Machine-learning estimates, not calculations

According to ML-predicted hybrid DFT (HSE06), a complex of K on the Hf site and Ta on the Hf site in monoclinic HfO₂ (remark: shallow levels aren't counted) has a (2+/+) defect level above the top of the valence band of 0.72 eV.
According to ML-estimated hybrid DFT (HSE06), a complex of I on the As site and Y on the Ga site in zinc blende GaAs (No. 216) (remark: shallow levels aren't counted) has a (2+/0) defect level above the top of the valence band of 1.22 eV.
At the ML-predicted hybrid DFT (HSE06) level, a complex of F on the O site and W on the Sn site in tetragonal SnO (remark: shallow levels aren't counted) shows a (3+/2+) defect level above the top of the valence band of 0.2 eV.
At the surrogate hybrid DFT (HSE06) level, a complex of P on the Si site and the Cr interstitial in beta-SiC (remark: shallow levels aren't counted) shows a (2+/+) defect level above the top of the valence band of 1.46 eV.
At the ML-predicted hybrid DFT (HSE06) level, B on Al's site next to Fe on Al's site in wurtzite AlN (P63mc) (remark: shallow levels aren't counted) shows a (+/0) defect level above the top of the valence band of 0.71 eV.
According to ML-estimated hybrid DFT (HSE06), a complex of Al at a substitutional site and Br at a substitutional site in cubic diamond (C) (remark: shallow levels aren't counted) has a (2+/+) defect level above the top of the valence band of 1.98 eV.
At the ML-estimated hybrid DFT (HSE06) level, a complex of W on the La site and an Al vacancy in rhombohedral perovskite LaAlO₃ (remark: shallow levels aren't counted) shows a (0/-) defect level above the top of the valence band of 3.07 eV.
According to surrogate hybrid DFT (HSE06), a complex of F on the S site and Ta on the Zn site in zinc blende ZnS (remark: shallow levels aren't counted) has a (0/-) defect level above the top of the valence band of 3.12 eV.
At the estimated hybrid DFT (HSE06) level, a complex of Li at a substitutional site and Si at a substitutional site in diamond-cubic Ge (No. 227) (remark: shallow levels aren't counted) shows a (0/-) defect level above the top of the valence band of 0.01 eV.
At the ML-hybrid DFT (HSE06) level, a complex of Se on the O site and a Ce vacancy in cubic CeO₂ (remark: shallow levels aren't counted) shows a (0/2-) defect level above the top of the valence band of 2.09 eV.
According to ML-hybrid DFT (HSE06), Sb on Y's site next to interstitial Y in cubic Y2O3 (Ia-3) (remark: shallow levels aren't counted) has a (2-/3-) defect level above the top of the valence band of 5.6 eV.
According to ML-hybrid DFT (HSE06), Si on Cd's site next to Sn on Cd's site in zinc-blende CdTe (F-43m) (remark: shallow levels aren't counted) has a (4+/2+) defect level above the top of the valence band of 0.32 eV.
According to ML-estimated hybrid DFT (HSE06), a complex of As on the Si site and Na on the Si site in low quartz (SiO₂) (remark: shallow levels aren't counted) has a (+/0) defect level above the top of the valence band of 1.25 eV.
At the estimated hybrid DFT (HSE06) level, a complex of As on the In site and the Li interstitial in zinc blende InP (No. 216) (remark: shallow levels aren't counted) shows a (3+/2+) defect level above the top of the valence band of 0.22 eV.
According to ML-estimated hybrid DFT (HSE06), interstitial O next to interstitial vanadium (V, which isn't a vacancy) in α-Al2O3 (R-3c) (remark: shallow levels aren't counted) has a (3+/2+) defect level above the top of the valence band of 2.1 eV.
At the ML-estimated hybrid DFT (HSE06) level, a complex of W on the Ga site and a Ga vacancy in 3C-GaP (remark: shallow levels aren't counted) shows a (-/2-) defect level above the top of the valence band of 1.4 eV.
At the estimated hybrid DFT (HSE06) level, As on Cu's site next to Mo on Cu's site in Cu2O (Pn-3m) (remark: shallow levels aren't counted) shows a (2+/+) defect level above the top of the valence band of 0.42 eV.
At the estimated hybrid DFT (HSE06) level, a complex of Zn on the Ga site and the Na interstitial in beta-Ga₂O₃ (remark: shallow levels aren't counted) shows a (+/0) defect level above the top of the valence band of 0.54 eV.
At the surrogate hybrid DFT (HSE06) level, a complex of Sr on the In site and Zn on the In site in bixbyite In₂O₃ (No. 206) (remark: shallow levels aren't counted) shows a (-/2-) defect level above the top of the valence band of 1.5 eV.
According to surrogate hybrid DFT (HSE06), a complex of F on the S site and Fe on the Mo site in molybdenite (MoS₂) (No. 194) (remark: shallow levels aren't counted) has a (+/0) defect level above the top of the valence band of 0.55 eV.
According to ML-predicted hybrid DFT (HSE06), a complex of Mg on the Sc site and P on the Sc site in cubic Sc₂O₃ (No. 206) (remark: shallow levels aren't counted) has a (-/3-) defect level above the top of the valence band of 5.05 eV.
At the surrogate hybrid DFT (HSE06) level, a complex of Mn on the Zr site and Y on the Hf site in HfZrO₄ (No. 7) (alloy in an ordered configuration) (remark: shallow levels aren't counted) shows a (2-/3-) defect level above the top of the valence band of 3.01 eV.
At the ML-hybrid DFT (HSE06) level, a complex of the Cr interstitial and a Sn interstitial in rutile SnO₂ (remark: shallow levels aren't counted) shows a (7+/6+) defect level above the top of the valence band of 0.73 eV.
According to estimated hybrid DFT (HSE06), a complex of Ta on the Zr site and a Zr interstitial in monoclinic ZrO₂ (remark: shallow levels aren't counted) has a (2+/+) defect level above the top of the valence band of 4.11 eV.
At the ML-estimated hybrid DFT (HSE06) level, a complex of Be on the Zn site and the vanadium interstitial in wurtzite ZnO (No. 186) (remark: shallow levels aren't counted) shows a (3+/2+) defect level above the top of the valence band of 1.37 eV.
According to surrogate hybrid DFT (HSE06), a complex of a Hf vacancy and the C interstitial in zircon-type HfSiO₄ (remark: shallow levels aren't counted) has a (3-/4-) defect level above the top of the valence band of 5.85 eV.
According to ML-hybrid DFT (HSE06), a complex of Mg on the W site and the F interstitial in 2H-WS₂ (No. 194) (remark: shallow levels aren't counted) has a (-/2-) defect level above the top of the valence band of 0.93 eV.
According to ML-predicted hybrid DFT (HSE06), a complex of K on the Ga site and Se on the O site in InGaZnO₄ (No. 10) (alloy in an ordered configuration) (remark: shallow levels aren't counted) has a (-/2-) defect level above the top of the valence band of 1.95 eV.
At the ML-predicted hybrid DFT (HSE06) level, a complex of Al at a substitutional site and Cl at a substitutional site in diamond cubic Si (remark: shallow levels aren't counted) shows a (+/0) defect level above the top of the valence band of 0.88 eV.
At the ML-predicted hybrid DFT (HSE06) level, Mo on B's site next to a vacancy of N in h-BN (P63/mmc) (remark: shallow levels aren't counted) shows a (+/0) defect level above the top of the valence band of 2.44 eV.
At the ML-hybrid DFT (HSE06) level, a complex of Hf on the Ga site and a N-on-Ga antisite in wurtzite GaN (remark: shallow levels aren't counted) shows a (3+/2+) defect level above the top of the valence band of 0.17 eV.
At the ML-hybrid DFT (HSE06) level, Sc on Ge's site next to a vacancy of O in rutile GeO2 (P42/mnm) (remark: shallow levels aren't counted) shows a (+/-) defect level above the top of the valence band of 2.98 eV.